Surrogate-model predictions

{"compound": "Fe2P-structured Pd₂Si(0001)–Al(111) interface", "method": "ML-predicted r²SCAN+rVV10", "remark": "this method has passed no lab check, and failed one on pairs that react", "work of separation [J/m²]": 2.8}
{"compound": "TiSi₂(111) (C54 type)–Sr(001) interface", "method": "ML-predicted r²SCAN+rVV10", "remark": "this method has passed no lab check, and failed one on pairs that react", "work of separation [J/m²]": 1.6}